None of the values below was calculated or measured; each is a machine-learned estimate of what the named method would yield. Some random noise has been added.

The predicted best-site segregation energy for an extra Ni atom between lattice sites at the Mo/Ge (110) interface (remark: an idealized interface), using estimated r2SCAN, is -2.1 eV.
Estimated r2SCAN predicts the segregation energy (minimum dopant energy over interface sites minus its energy within the semiconductor) for a substitutional Be atom at the interface that Si (111) forms with Y2In (remark: an idealized interface) to be -2.5 eV.
For one Be atom in place of a host Si atom at the interface that Si (001) forms with GdSi2 (remark: an idealized interface), the best-site segregation energy (interface minus semiconductor interior) at the estimated r2SCAN level of theory is -1.9 eV.
The estimated HSE06 value of the E_bind (> 0 is attractive) for neutral pair from neutral constituents for the Be_Hf–Re_Hf center in hafnon (HfO4Si) is 3.2 eV.
Next is the Cu3Au (111)/IrO2 (101) (rutile type) boundary decorated with B at 3.1 atoms per nm² (remark: not checked against measurements), where estimated r2SCAN puts the relaxed work of separation (impurity left on the energetically preferred surface) at 1.5 J/m^2.
What does estimated r2SCAN give for the interfacial segregation energy of Pt3Si (cementite type) on SiGe (110) with one Be atom in place of a host Si atom at the interface (remark: an idealized interface)? about -0.74 eV.
